- Ga₃USr₆N₅ [R-3m]: ML-DFT (r2SCAN) constant-volume specific heat capacity at 298 K 0.324 J/g·K
- In₂RhAgS₄ [I-42m]: ML-r2SCAN+rVV10 bulk modulus of elasticity 71 GPa
- Sr₃Na₄Si₂N₆ [C2/m]: ML-DFT (r2SCAN) 13 component of the elastic stiffness tensor in Voigt notation 44 GPa
- Mo₂Cu₆As₂O₁₇ [R32]: ML-r2SCAN+U+rVV10 max. atomic moment 0.72 μB
- Sr₃BN₃ [P4/mmm]: ML-hybrid DFT (HSE06) predicted band gap with SOC 1.16 eV
- zirconium pyroarsenate [C2/c]: ML-DFT (r2SCAN) energy offset between the first and second valence bands 0.003 eV
- Mg2InVO6 [R3]: ML-r2SCAN shifted to the HSE06 gap 589 nm refractive index 2.33
- Sc₂Y₃Fr₅Te₁₀ [P6₃/mmc]: ML-r2SCAN+rVV10 and r2SCAN ⟨ħω_LO⟩ 19.1 meV
- Sr5Ag4Y [P4/mmm]: ML-DFT (r2SCAN) Poisson's ratio ν 0.282
- Rb₂Te₃ [Cmc2₁]: ML-r2SCAN+rVV10 and r2SCAN polaronic electron mass 0.389 m_0
- ZrMoW [P31m]: ML-DFT (r2SCAN) net spin moment 0.000 μ_B/atom
- RbLi2SbPdO5 [P4mm]: ML-DFT (r2SCAN) band gap Eg neglecting spin-orbit coupling (r2SCAN) 1.75 eV
- CaAsB₃ [P2₁/m]: ML-DFT (r2SCAN) reflectivity at 650 nm 40.7 %
- GaMnNb [Pnma]: ML-DFT-PBEsol unsigned degree of spin polarisation at EF 0.6 %
- V₄S₁₀ [P-1]: ML-r2SCAN+D4 volume per atom 19.6 A^3/atom
- Rh₂TeGe [Pmn2₁]: ML-DFT (r2SCAN) reflectivity at 450 nm 47.8 %